Estimates, from a fitted model

# ML-estimated band gap [eV]; ML-estimated Vickers hardness [GPa]; ML-estimated thermal expansion coefficient [10⁻⁶/K]
Tl$_{0.8}$Sn$_{0.7}$In$_{0.3}$Se$_{2}$ = 1.24, 0.85, 15
RbBi5S0.16Se7.84 = 0.54, 0.91, 18
Se$_{0.94}$Te$_{0.06}$ = 1.70, 0.74, 30
trigonal Mg$_{0.1764}$Ba$_{1.5876}$H$_{2.529}$I (P$\bar{3}$m1) = 3.07, 2.00, 22
Pr$_{0.4}$Nd$_{0.6}$AsO$_{4}$ = 5.08, 5.7, 8.0
Rb$_{4}$SbS$_{7}$F$_{3}$ = 2.39, 0.99, 32
ZnS0.87Se0.13 = 3.31, 2.00, 7.4
Sn$_{2}$CdZnDy$_{3}$P$_{7}$ = 1.14, 5.2, 9
Ge$_{0.8}$Si$_{0.2}$S$_{2}$ = 3.37, 2.89, 10
YFe$_{3}$Co$_{2}$O$_{8}$ = 1.57, 8.8, 9
NaSb0.5Bi0.5 = 0.39, 0.94, 31
As$_{0.1}$P$_{3.9}$Os = 0.49, 13.0, 6.3
Rh0.67SBr = 1.37, 2.87, 16
tetragonal Tm$_{4}$Ge$_{2}$S$_{3}$O$_{7}$ (I4$_{1}$/amd) = 3.33, 6.7, 9
Al$_{4}$As$_{3}$ = 1.36, 4.97, 10
Tb$_{2}$SeTe$_{0.6}$O$_{1.4}$ = 1.97, 4.60, 12